MgRuB (Fddd) by ML-r²SCAN -> enthalpy of formation -0.28 eV atom⁻¹
amorphous Si66B32P2 oxide by ML-r²SCAN+rVV10 (remark: a learned potential made the glass) -> mass density ρ$_{m}$ 2.10 g/cc